{"compound": "ErMg2 intermetallic", "space_group": "P63/mmc", "method": "ML-r2SCAN", "plasmonic figure of merit −ε′/ε″ at 633 nm": 0.45}
{"compound": "AlTeBr", "space_group": "P21/c", "method": "ML-r2SCAN with spin–orbit coupling", "α (VB spin splitting) [eV Å]": 0.0000}
{"compound": "barium tin arsenide BaSn2As2", "space_group": "R-3m", "method": "ML-r2SCAN+rVV10", "Im ε_inter at ħω = 0.75 eV": 6.3}
{"compound": "rhombohedral KErS2(0001)/tetragonal CuGaS2(110) interface", "method": "ML-r2SCAN+rVV10", "shortest film–substrate distance [Å]": 3.23}